Formula & Symmetry & Functional & Result \\
\hline
Pt14PdRu & P21/m, no. 11 & ML-DFT (r2SCAN) & Drude plasma frequency 5.05 eV \\
Co2AsN & C2/m, no. 12 & ML-DFT (r2SCAN) & Drude plasma frequency 2.89 eV \\
YRuN & P42/mmc & ML-DFT (r2SCAN) & Drude plasma frequency 5.37 eV \\
Ca12P6As & R-3, no. 148 & ML-r2SCAN+rVV10 & Drude plasma frequency 1.02 eV \\
Ba2NiOsO6 & Fm-3m & ML-r2SCAN+U & Drude plasma frequency 1.23 eV \\
NiCo6Ge & Fm-3m, no. 225 & ML-DFT (r2SCAN) & Drude plasma frequency 5.32 eV \\
Cr2Ti2C3 & C2/m, no. 12 & ML-DFT (r2SCAN) & Drude plasma frequency 2.58 eV \\
Rh4Sn2Fe3In23 & P-1, no. 2 & ML-DFT (r2SCAN) & Drude plasma frequency 2.30 eV \\
Nb18HgTe17 & I4/mmm & ML-r2SCAN, from the Fermi surface & average unscreened plasma frequency 1.89 eV \\
AlPdNiMn & F-43m, no. 216 & ML-DFT (r2SCAN) & Drude plasma frequency 7.02 eV \\
Pd6Nb5La & Immm, no. 71 & ML-DFT (r2SCAN) & Drude plasma frequency 3.93 eV \\
Zr20Al2Ag3Ir5 & P3m1 & ML-DFT (r2SCAN) & Drude plasma frequency 1.80 eV \\
Al8AgGa2 & P4/mmm, no. 123 & ML-DFT (r2SCAN) & Drude plasma frequency 8.85 eV \\
Al3Fe4V & Fmmm, no. 69 & ML-DFT (r2SCAN) & Drude plasma frequency 2.25 eV \\
Ga2AuMgLa & Imm2, no. 44 & ML-DFT (r2SCAN) & Drude plasma frequency 4.49 eV \\
Nd2CoSb4 & P-4m2 & ML-r2SCAN+rVV10 & Drude plasma frequency 3.73 eV \\